Surrogate-model predictions

Within ML-HSE06, the In–Si complex (In(B)–Si(N)) in h-boron nitride (space group P63/mmc) (remark: shallow levels aren't counted) is found to have a transition level below conduction band (+2/+1) of 4.04 eV.
The Mg–Na complex (Mg(Si)–Na(i)) in alpha-quartz silicon dioxide was studied in estimated HSE06 (remark: shallow levels aren't counted), where its transition level below conduction band (0/-1) equals 5.68 eV.